Estimates for ideal, clean interfaces

Within estimated r2SCAN+rVV10, Pa-3 PtP2(100) on P4/nmm BiOCl(001) is found to have a work of separation of 0.54 J/m².
Within estimated r2SCAN+rVV10, TiSi2(001) [Fddd] deposited on cubic LaRh2(111) is found to have a work of separation of 3.02 J/m².
a Ti(0001) coating on SrF2(110) was studied in estimated r2SCAN+rVV10 (remark: this method failed a lab check: a work of adhesion's change between two substrates), where its work of separation equals 0.87 J/m².
cubic ScPt3(100) deposited on hexagonal NiSb(10-11) was studied in estimated r2SCAN+rVV10, where its work of separation equals 3.34 J/m².
Within estimated r2SCAN+rVV10, bcc Nb(100) deposited on rhombohedral MoS2(0001) (remark: this method failed a lab check: work of separation) is found to have a work of separation of 2.15 J/m².
rhombohedral PdCoO2(01-15) deposited on tetragonal PbTiO3(100) was studied in estimated r2SCAN+rVV10 (remark: this method failed a lab check: work of separation), where its work of separation equals 1.62 J/m².
P4/mmm CuAu(110) on C2/c Cu6Sn5(110) was studied in estimated r2SCAN+rVV10, where its work of separation equals 2.16 J/m².
Within estimated r2SCAN+rVV10, orthorhombic TiGe2(111) deposited on tetragonal ThOS(001) (remark: this method failed a lab check: work of separation) is found to have a work of separation of 0.45 J/m².
Within estimated r2SCAN+rVV10, P4/mmm TiAlN2(001) [rock salt (100)] on I4/mmm Na2HgO2(001) (remark: this method failed a lab check: work of separation) is found to have a work of separation of 0.94 J/m².
Within estimated r2SCAN+rVV10, Al(111) on NaTaO3(001) (orthorhombic perovskite structure) (remark: this method failed a lab check: a work of adhesion's change between two substrates) is found to have a work of separation of 0.96 J/m².
cubic LiBr(100) deposited on monoclinic Zn2V2O7(110) was studied in estimated r2SCAN+rVV10, where its work of separation equals 0.54 J/m².
Within estimated r2SCAN+rVV10, orthorhombic AuSn4(001) deposited on orthorhombic HfSi(001) is found to have a work of separation of 1.8 J/m².